{"compound": "tetragonal Zr3Te (100)/rhombohedral InF3 (10-14), coincidence cell 2", "method": "ML-r²SCAN+rVV10 with HSE06 band edges", "remark": "this method failed a lab check", "Schottky barrier Φn [eV]": 0.1}
{"compound": "tetragonal TiAl3 (101)/antifluorite Na2Te (110)", "method": "ML-r²SCAN+rVV10 with HSE06 band edges", "remark": "this method failed a lab check", "Schottky barrier Φn [eV]": 0.5}
{"compound": "CaAuGa2", "space_group": "Cmcm", "system": "(100) surface", "method": "ML-RPBE", "RPBE-calculated sulfur adsorption energy ΔE_S* [eV]": -1.9}
{"compound": "LaZrSn", "space_group": "P4/nmm", "method": "ML-r²SCAN, quasi-harmonic to first order", "direction-averaged linear expansion coefficient αL(300 K) computed with the r2SCAN functional [10⁻⁶/K]": 9}
{"compound": "rhombohedral O6Ra2TeZn (01-15) surface", "space_group": "No. 166", "method": "ML-r²SCAN+rVV10", "ionisation energy [eV]": 4.8}
{"compound": "Mg2PdCd2", "space_group": "I4/mmm", "method": "ML-r2SCAN", "shear modulus G [GPa]": 25}
{"compound": "rhombohedral Sb2TeSe2 (0001)/tetragonal Tb2O2Te (102), coincidence cell 2", "method": "ML-r²SCAN+rVV10 with HSE06 band edges", "remark": "4f levels left out", "barrier height for holes going from Sb2TeSe2 to Tb2O2Te [eV]": -0.7}
{"compound": "Au (111)/fluorite-structured CeO2 (110) interface", "method": "ML-r²SCAN+rVV10", "remark": "this method failed a lab check", "work of separation [J m-2]": 0.8}